Surrogate-model predictions

With ML-estimated r2SCAN+rVV10, we obtain for a ScSi(010) (Cmcm)/AuSn(101̄1) (P6₃/mmc) stack a separation work of 2.22 J m⁻².

With ML-estimated r2SCAN+rVV10, we obtain for a HfH₂(112) (I4/mmm)/TiNiSn(110) (F4̄3m) stack (remark: this method failed a lab check: work of separation) a separation work of 2.55 J m⁻².

With ML-estimated r2SCAN+rVV10, we obtain for a Hf(0001) (P6₃/mmc)/AlN(112̄0) (P6₃mc) stack (remark: this method failed a lab check: work of separation) a separation work of 2.79 J m⁻².

Calculations on a Zr(0001)/rock salt-type ZrN(110) stack with ML-estimated r2SCAN+rVV10 (remark: this method has passed no lab check, and failed one on pairs that react) yield an ideal work of separation (W_sep) of 3.93 J m⁻².